Machine-learning estimates:

formula	space group	case	functional	percent of lattice heat conduction due to interband phonon tunneling
Li1 Mn3 O6	#141	calculated at 300 K	ML-r2SCAN meta-GGA	2.7